Values estimated by a neural network for known or invented materials (not first-principles results).

With ML-HSE06, we obtain for Sr₂EuTaO₆ (R-3) an optical dielectric constant of 3.8.
Calculations on WSe₂O₇ (Pmn2₁) with ML-r²SCAN+D4 yield a bulk modulus of 32 GPa.
Calculations on Ca₂MgP₂ (Cmc2₁) with ML-r2SCAN yield a static dielectric constant ε_0 of 14.
With ML-r²SCAN+rVV10, we obtain for silver-germanium-antimony-tellurium glass (14 at.% Ag, 6 at.% Ge, 13 at.% Sb and 67 at.% Te) (remark: a learned potential made the glass) a formation energy per atom of 0.1 eV/atom.